# A fitted model's guesses for materials that may not exist

When a MoB/InAs(001) stack is calculated with ML-r2SCAN, the interface energy per unit area is 1.82 J m-2. We ran ML-r2SCAN on a LaGe/In$_{2}$AsP(110) stack and found that its interface energy per unit area is -0.58 J m-2. We ran ML-r2SCAN on HfC on AlP(001) and found that its interface energy per unit area is 1.06 J m-2. When H on InAlP2(110) is calculated with ML-r2SCAN, the interface energy per unit area is 0.48 J m-2. We ran ML-r2SCAN on Co on InGaP2(001) and found that its interface energy per unit area is 1.16 J m-2. We ran ML-r2SCAN on an YIn$_{3}$/β-Ga$_{2}$O$_{3}$(100) stack and found that its interface energy per unit area is -2.76 J m-2. We ran ML-r2SCAN on an Au$_{2}$Ga/BeTe(001) stack and found that its interface energy per unit area is 0.43 J m-2. We ran ML-r2SCAN on Ca on AlN(10-10) and found that its interface energy per unit area is 1.23 J m-2. When a Ta$_{3}$Sb/GaN(10$\bar{1}$0) stack is calculated with ML-r2SCAN, the interface energy per unit area is 1.14 J m-2. We ran ML-r2SCAN on an Y$_{5}$Si$_{3}$/Ga$_{2}$AsP(001) stack and found that its interface energy per unit area is -1.08 J m-2. When ErSi on BAs(001) is calculated with ML-r2SCAN, the interface energy per unit area is 0.21 J m-2. We ran ML-r2SCAN on an YIr/AlN(000$\bar{1}$) stack and found that its interface energy per unit area is 1.64 J m-2. When a LaZn$_{5}$/ZnO(0001) stack is calculated with ML-r2SCAN, the interface energy per unit area is -1.10 J m-2. When a TaGe$_{2}$/CdS(0001) stack is calculated with ML-r2SCAN, the interface energy per unit area is 0.98 J m-2. When an Au$_{5}$Sn/ZnO(10$\bar{1}$0) stack is calculated with ML-r2SCAN, the interface energy per unit area is 0.49 J m-2. We ran ML-r2SCAN on an ErS/InGaP$_{2}$(001) stack and found that its interface energy per unit area is 0.07 J m-2. We ran ML-r2SCAN on a TiRu/AlGaSb$_{2}$(110) stack and found that its interface energy per unit area is 0.89 J m-2. We ran ML-r2SCAN on a RuZn$_{3}$/AlN(10$\bar{1}$0) stack and found that its interface energy per unit area is 2.06 J m-2. We ran ML-r2SCAN on a Sc$_{3}$FeC$_{4}$/Cd$_{2}$SeTe(001) stack and found that its interface energy per unit area is -0.80 J m-2. We ran ML-r2SCAN on a RhO$_{2}$/diamond(111) stack and found that its interface energy per unit area is 2.37 J m-2. We ran ML-r2SCAN on a Ni$_{3}$Sb/Ge(111) stack and found that its interface energy per unit area is 0.25 J m-2. When an Y$_{3}$Ge$_{5}$/ZnO(10$\bar{1}$0) stack is calculated with ML-r2SCAN, the interface energy per unit area is -2.72 J m-2. We ran ML-r2SCAN on Y3Si5 on AlGaN2(0001) and found that its interface energy per unit area is 0.44 J m-2. When a PdSb/c-BN(001) stack is calculated with ML-r2SCAN, the interface energy per unit area is 4.96 J m-2. When a Ru$_{2}$P/Si(111) stack, with Ca segregation is calculated with ML-r2SCAN, the interface energy per unit area is -0.30 J m-2. When a Mo$_{3}$Si/AlGaSb$_{2}$(110) stack is calculated with ML-r2SCAN, the interface energy per unit area is 1.46 J m-2. When a ScCu$_{2}$Ga/GaN(000$\bar{1}$) stack is calculated with ML-r2SCAN, the interface energy per unit area is 0.00 J m-2. When NbCr2 on GaN(0001) is calculated with ML-r2SCAN, the interface energy per unit area is 1.07 J m-2. When a HfRh$_{3}$/InAs(110) stack is calculated with ML-r2SCAN, the interface energy per unit area is 0.56 J m-2. When a TaGe$_{2}$/AlP(110) stack is calculated with ML-r2SCAN, the interface energy per unit area is 1.33 J m-2. When a Ta$_{2}$AlC/Si(111) stack is calculated with ML-r2SCAN, the interface energy per unit area is 0.60 J m-2. When a Zn/AlGaSb$_{2}$(110) stack is calculated with ML-r2SCAN, the interface energy per unit area is 0.64 J m-2.